Learned estimates of DFT results for possibly hypothetical materials:

crystal & space group & method & refractive index at long wavelengths \\
\hline
Ti$_{2}$InO$_{5}$ & P2/m, no. 10 & ML-r2SCAN shifted to the HSE06 gap & 2.39 \\
Cs4Rb4Au7Br & P-43m & ML-r2SCAN shifted to the HSE06 gap & 2.26 \\
MgSrPH & P4/nmm, no. 129 & ML-r2SCAN shifted to the HSE06 gap & 2.49 \\
Hg4S2I2BrCl & C2/m & ML-r2SCAN+rVV10 shifted to the HSE06 gap & 2.37 \\
RhI$_{2}$Cl & Fddd, no. 70 & ML-r2SCAN+rVV10 shifted to the HSE06 gap & 2.66 \\
Zn$_{2}$Ta$_{2}$Te$_{3}$BrCl$_{19}$ & Pmmm, no. 47 & ML-r2SCAN+rVV10 shifted to the HSE06 gap & 2.08 \\
C27H33N3O5 & P1 & ML-r2SCAN+rVV10 shifted to the HSE06 gap & 1.71 \\
YCa$_{2}$KCl$_{8}$ & P2/m, no. 10 & ML-r2SCAN+rVV10 shifted to the HSE06 gap & 1.65 \\